Surrogate-model predictions

surrogate HSE06 predicts that In on Zr's site next to La on Zr's site in HfZrO4 (Pc) (an ordered alloy) has a binding energy of the complex (EF at the CBM, positive means attraction) of -0.1 eV.